Estimated by a model fitted to DFT

| Crystal | Theory | Remark | Work of separation W_sep [J m-2] |
|---|---|---|---|
| SnSb2Te4(0001) [R-3m]/YOF(0001) [R-3m] interface | estimated r2SCAN+rVV10 | - | 0.23 |
| CaPtF6(01-12) [R-3]/Ga2AsP(100) [P-4m2] [zincblende (110)] interface | estimated r2SCAN+rVV10 | - | 0.64 |
| Fm-3m Pd(100) on Pbca ZnSb(100) | estimated r2SCAN+rVV10 | this method failed a lab check: work of separation | 2.92 |
| TiRe(111) [Pm-3m]/Cr5B3(001) [I4/mcm] interface | estimated r2SCAN+rVV10 | - | 5.66 |
| Ir3Ge7(100) [Im-3m]/Co2MnAl(100) [Fm-3m] interface | estimated r2SCAN+rVV10 | - | 3.13 |
| AuSn(10-11) [P63/mmc]/RuAl(110) [Pm-3m] interface | estimated r2SCAN+rVV10 | - | 2.82 |
| Co(10-10) [P63/mmc]/HfTe2(0001) [P-3m1] interface | estimated r2SCAN+rVV10 | - | 1.01 |
| Ar(110) [Fm-3m]/CuInSe2(101) [I-42d] interface | estimated r2SCAN+rVV10 | - | 0.16 |